Predictions of a model fitted to DFT for real and hypothetical materials (not simulated directly).

With an ML model of a dielectric-dependent hybrid with spin–orbit coupling, we obtain for the SrSn0.75Ti0.25O3–Ba0.5Pb0.5SnO3 heterointerface, pseudomorphic on Ba0.5Ca0.5Zr0.75Ti0.25O3(001) (remark: this method failed a lab check) an Ev(first layer) - Ev(second layer) of -0.37 eV. With ML-DFT-r2SCAN, we obtain for CuGaHfSe3 (Cmcm) a bulk modulus B0 of 38.0 GPa. With ML-DFT-r2SCAN, we obtain for LiBa2Be2Al5N8 (P2/m) a bulk modulus B0 of 142 GPa. With ML-r²SCAN+rVV10, we obtain for amorphous Ti82Ni18 oxide (remark: a learned potential made the glass) a mass density (ρ) of 4.14 g cm⁻³. With ML-r²SCAN+rVV10, we obtain for NaGe2Te3(105) (Immm) a surface energy per unit area of 0.33 J m⁻². Calculations on Zr–O–N glass (42.3 at.% Zr, 4 at.% O and 53.7 at.% N) with ML-r²SCAN with HSE06's shift (remark: a learned potential made the glass; this method failed a lab check) yield an estimated Tauc gap of 2.65 eV. Calculations on Pt(111) on MgSiN2(100) (β-NaFeO2 structure) with ML-r²SCAN+rVV10 (remark: this method failed a lab check) yield a separation work of 2.58 J m⁻². Calculations on Au (001) deposited on NaF (110) (rock salt type) with ML-r²SCAN+rVV10 with HSE06 band edges yield a φBn of 4.48 eV. Calculations on Re(0001) on YAlO3(100) (orthorhombic perovskite structure) with ML-r²SCAN+rVV10 (remark: this method failed a lab check) yield a separation work of 1.56 J m⁻². Calculations on HgCdTe2 (100) (P-4m2) [zincblende (110)] on an In6WO12 (0001) (R-3) substrate with ML-r²SCAN+rVV10 with HSE06 band edges yield an Ev(film) - Ev(substrate) of 2.73 eV. With ML-r²SCAN with HSE06 band edges, we obtain for Ni3Sb/β-Ga2O3 (-201) (remark: this method failed a lab check) a φBn of 0.74 eV. With ML-DFT-PBEsol, we obtain for Ca4RuSi (P4/nmm) an estimated band gap of 0.00 eV. With ML-DFT-HSE06, we obtain for Zn4MnSe5 (P3m1) an estimated band gap of 2.45 eV. Calculations on ZnGaGeSe glass (atomic ratio Zn:Ga:Ge:Se = 22:4:20:54) with ML-r²SCAN+rVV10 (remark: a learned potential made the glass) yield a mass density (ρ) of 4.73 g cm⁻³. With ML-r²SCAN+rVV10, we obtain for amorphous Ca70Y19Nb6Mg5 oxide (remark: a learned potential made the glass) a mass density (ρ) of 3.53 g cm⁻³. Calculations on MnGa2S4 (I-42m) (at a temperature of 300 K) with ML-DFT-r2SCAN yield an isotopically pure κph of 15.5 W/m-K. Calculations on P21/c Sr2B2O5(101) on P63mc CdS(11-20) with ML-r²SCAN+rVV10 (remark: this method failed a lab check) yield an ideal work of separation (W_sep) of 0.64 J m⁻². Calculations on interstitial H in MgCd3O4 (P-43m) with an ML model of the study of a defect (r²SCAN, against HSE06's band edges) (remark: further charges may be stable) yield an energy of formation of the defect with the Fermi energy at the gap centre, in the growth limit that favours it of -0.47 eV. With ML-DFT-r2SCAN, we obtain for the (001) surface of Sn2MgO3 (Pnma) an ionization potential of 4.67 eV. Calculations on BaTiF6 (01-12) (R-3m) on a Sb2Se3 (100) (Pnma) substrate with ML-r²SCAN+rVV10 with HSE06 band edges yield an Ev(film) - Ev(substrate) of -4.90 eV. With an ML model of a dielectric-dependent hybrid with spin–orbit coupling, we obtain for KNb0.75Sb0.25O3/KNbO3 on Ca0.5Pb0.5HfO3(001) (remark: this method failed a lab check) an Ev(first layer) - Ev(second layer) of -0.21 eV. Calculations on LaNi5P2 (Immm) with ML-DFT-r2SCAN yield a bulk modulus B0 of 159 GPa. With ML-r²SCAN with HSE06 band edges, we obtain for Mg on Ga's site in ScGa3N4 (Cm) (in the growth that favours it most) (remark: further charges may be stable) a defect formation energy at mid-gap of 0.65 eV. Calculations on Re(0001) on BaF2(110) (fluorite structure) with ML-r²SCAN+rVV10 (remark: this method failed a lab check) yield a separation work of 0.49 J m⁻². With ML-DFT-r2SCAN, we obtain for the (100) surface of K2NaTaO4 (P4/mmm) an ionization potential of 3.55 eV. With ML-DD-RSH-CAM, we obtain for a Ti_Mo center in SrMoO4 (I41/a) (remark: further charges may be stable) a (+/0) charge transition level above the VBM of 2.95 eV. With ML-DFT-r2SCAN, we obtain for AgRe2Os2B4 (P-4) an estimated band gap of 0.00 eV. Calculations on a neutral V_Ge center in SeFe6Ge4 (R-3m) (Ge-rich) with ML-DFT-r2SCAN yield a formation energy E_f of 1.17 eV. With ML-DFT-r2SCAN, we obtain for amorphous Na54B36K10 oxide (remark: a learned potential made the glass) an ε(0) of 6.80. With ML-RPBE, we obtain for BiPt2O6(2-1-11) (P-31m) a N adsorption energy (RPBE) of 1.79 eV. Calculations on an In_Cd center in ordered Hg0.5Cd0.5S (P-4m2) with ML-r²SCAN+rVV10 with HSE06 band edges (remark: further charges may be stable) yield a (+/0) charge transition level above the VBM of 1.19 eV. With ML-HSE06 with spin–orbit coupling, we obtain for the InAsP (P content 25%)–InPSb (Sb content 37.5%) heterointerface, pseudomorphic on In0.75Al0.25As(110) (remark: this method failed a lab check) an Ev(first layer) - Ev(second layer) of -0.36 eV.